monoclinic Ti2O(PO4)2(20-1) (space group No. 12), from the bulk band edges by ML-r2SCAN => VBM depth below vacuum 9.28 eV